Approximate values: calculated results with some random noise added.

Checked the approximate HSE06 (VASP, unrelaxed) ΔSBH for electrons for In substituting for Si in plane 4 (site 6, 4 Si neighbors) at the a-Ti0.50Si0.50/Si interface, wide sample 8 and got about 0.5 eV.
The approximate r2SCAN (VASP, relaxed) data give the ΔSBH for electrons for the Al-on-Si defect in atomic layer 3 (site 1, next to 4 Si atoms) of the Si/amorphous Ti0.50Si0.50 junction, sample 11 as about 0.12 eV.
Entry for selenium substituted for silicon at site 3 (next to 1 Ge and 3 Si) in atomic plane 3 of wide sample 3 of an amorphous Ti0.50(Si,Ge)0.50 contact on Si0.5Ge0.5: approximate r2SCAN (VASP, relaxed, force limit: 0.01) ΔSBH for electrons = about -0.28 eV.
The table lists the approximate HSE06 with spin–orbit coupling ΔSBH for electrons for the sulfur dopant replacing silicon at film site 1, next to 3 Ti and 3 Si atoms, in sample 13 of an amorphous Ti0.50Si0.50 contact to silicon as -0.02 eV.
When a-Ti0.50(Si,Ge)0.50/Si0.5Ge0.5 interface model 11 with As_Ge in plane 2 (site 3, first shell of 1 Ge and 3 Si) is treated with approximate HSE06 with spin–orbit coupling, the ΔSBH for electrons is -0.73 eV.
Within approximate r2SCAN (VASP, relaxed, k points: 4), the ΔSBH for electrons for Ga substituting for Si in atomic layer 2 of the interface between amorphous Ti0.50Si0.50 and Si (site 4, coordinated by 2 Ti and 4 Si, sample 9) comes to 0.1 eV.
The approximate r2SCAN (VASP, relaxed) value of the ΔSBH for electrons for substitutional Se on Si site 8 (1 Ti and 4 Si neighbours) in plane 3 of the a-Ti0.50Si0.50/Si contact (wide sample 1) is about -0.12 eV.
Approximate r2SCAN (VASP, relaxed, k points: 4) predicts the ΔSBH for electrons for the phosphorus dopant replacing silicon at film site 1, next to 3 Ti and 2 Si atoms, in sample 7 of an amorphous Ti0.50Si0.50 contact to silicon to be about 0.00 eV.
For substitutional S on Si site 7 (5 Ti and 2 Si neighbours) in plane 1 of the a-Ti0.50Si0.50/Si contact (wide sample 3), the ΔSBH for electrons expected from approximate HSE06 with spin–orbit coupling is about -0.1 eV.
For Al_Si at the a-Ti0.50(Si,Ge)0.50/Si0.5Ge0.5 contact (sample 3, plane 2, site 2, neighbours: 2 Ge, 2 Si), the ΔSBH for electrons expected from approximate r2SCAN (Ansatz, on VASP's structure, k points: 4) is about 0.29 eV.
For S substituting for Si in atomic layer 1 of the interface between amorphous Ti0.50Si0.50 and Si (site 3, coordinated by 6 Ti and 2 Si, sample 11), the ΔSBH for electrons at the approximate r2SCAN (VASP, relaxed) level of theory is about 0.1 eV.
Note on substitutional C on Si site 11 (9 Ti neighbors) in the amorphous Ti0.62Si0.38 contact film on Si (sample 4): ΔSBH for electrons with approximate HSE06 with spin–orbit coupling is about -0.03 eV.
We report the approximate r2SCAN (Ansatz, on VASP's structure) ΔSBH for electrons for substitutional B on Ge site 3, coordinated by 1 Ti, 2 Ge and 1 Si, in atomic layer 1 of the Si0.5Ge0.5/amorphous Ti0.33(Si,Ge)0.67 interface (sample 2) as about -0.08 eV.
